Learned estimates of DFT results:

When AcRhBi2 [P4/mnc] is calculated with ML-r2SCAN meta-GGA, the cohesive energy is 4.1 eV/atom.

We ran ML-r²SCAN+rVV10 on Sr5Ge2P6 [Pbam] and found that its cohesive energy is 4.0 eV/atom.